| Crystal | Theory | Interface dipole (ID) [eV] |
|---|---|---|
| dititanium carbide (111)/barium tungstate (001) | ML-r²SCAN+rVV10 | 1.82 |
| Pm-3m Ca3SnO(110) on F-43m CdTe(110) | ML-r²SCAN+rVV10 | -2.06 |